Estimated by a model fitted to DFT

Compound, Functional, W_sep [J m⁻²]
AgBr(100) (Fm-3m) on a SrZn2As2(10-11) (P-3m1) substrate, ML-estimated r²SCAN+rVV10, 0.82